Surrogate-model predictions

Formula, Space group, System, Method, Binding energy of the -2 complex [eV]
HfZrO4, Pc, "beryllium at a hafnium site next to an extra, interstitial oxygen atom, an ordered alloy", surrogate HSE06, 0.91